Sr2Li4Ga3Bi (P-4m2) by ML-r2SCAN → DOS at the Fermi level 0.379 per eV per atom
TiCr5Cd3As4O24 (Pm, monoclinic) by ML-r2SCAN+U → C12 108 GPa